Estimated by a model fitted to DFT

Within surrogate DFT-HSE06, diffusion of the Mg_Si-V_Si complex in SiC (F-43m) (3C, charge state +2) is found to have a migration barrier of 5.47 eV. Within ML-estimated DFT-HSE06, S on Si's site next to interstitial Co in diamond cubic Si (Fd-3m) is found to have an E_bind for S_Si^{0} + Co_i^{0} -> (S_Si-Co_i)^{0} (positive if bound) of 0.98 eV.